We used a machine-learned model to estimate what the named method would give for every value below; these are not calculations or measurements. Some random noise has been added.

The ML-r2SCAN result for the segregation energy (dopant energy at the best interface site minus that inside the semiconductor) of B occupying one Si site at the plane of contact between RhBi and Si(001) (remark: an idealized interface) is -0.4 eV.
When the Ti interstitial at the interface of V3Ge on Si(110) (remark: an idealized interface) is treated with ML-r2SCAN, the interface segregation energy is -2.4 eV.
For substitutional Mg on the Si site sitting between the PdAs2 (relaxed from COD 9012346) film and the Si(001) surface (remark: an idealized interface), the interfacial segregation energy at the ML-r2SCAN level of theory is -2.97 eV.
With the ML-r2SCAN functional, the best-site segregation energy (interface minus semiconductor interior) for H at an interstitial site where HfW2 meets Ge(001) (remark: an idealized interface) works out to -1.1 eV.
The segregation energy (final minus initial energy as the dopant leaves the semiconductor interior for the best interface site) that ML-r2SCAN assigns to a single P atom replacing Si at the interface that SiGe(110) forms with Co (remark: an idealized interface) is -1.3 eV.
Note on one W atom in an interstitial position located at the Ge(111)/MoSi2 (MoSi2 type) boundary (remark: an idealized interface): interface segregation energy (referenced to the dopant inside the semiconductor, negative if the best interface site attracts it) with ML-r2SCAN is about -3.6 eV.
Evaluating the interfacial segregation energy (energy at the preferred interface site, taking the semiconductor interior as zero) for an interface between ZrSi and Ge(111) containing substitutional Zn (remark: an idealized interface) with ML-r2SCAN gives about -1.5 eV.
Estimated segregation energy (negative when the best interface site is more stable than a site inside the semiconductor) for one Sc atom in an interstitial position sitting between the LaGa2 film and the Si(110) surface (remark: an idealized interface) (ML-r2SCAN): about -1.7 eV.
The bulk-to-interface transfer energy (dopant energy at the best interface site minus that in the semiconductor) that ML-r2SCAN assigns to one P atom in place of a host Si atom at the junction of Ca5Ge3 and Si(110) (remark: an idealized interface) is -1.20 eV.
According to ML-r2SCAN, the segregation energy per dopant atom for an interface between ZrVSi and Si(001) containing an extra Nb atom between lattice sites (remark: an idealized interface) equals -1.9 eV.
Entry for Hf at an interstitial site where CuAl (relaxed from COD 9017528) meets Si(001) (remark: an idealized interface): ML-r2SCAN segregation energy per dopant atom = about -2.9 eV.
For a single Bi atom replacing Si at the plane of contact between NbB2 and Si(110) (remark: an idealized interface), the segregation energy expected from ML-r2SCAN is -1.63 eV.
For Mo at an interstitial site at the YNi (relaxed from COD 2106095)/Ge(110) interface (remark: an idealized interface), we find the ML-r2SCAN dopant segregation energy (best interface site relative to the semiconductor interior, negative if the interface is preferred) to be about -2.9 eV.
With the ML-r2SCAN functional, the interfacial segregation energy for the C_i defect sitting between the ScPt film and the Si(111) surface (remark: an idealized interface) works out to -1.8 eV.
The entry for the Sn_Ge substitutional defect at the interface that Ge(001) forms with Re (remark: an idealized interface) records the ML-r2SCAN best-site segregation energy (interface minus semiconductor interior) as -0.1 eV.
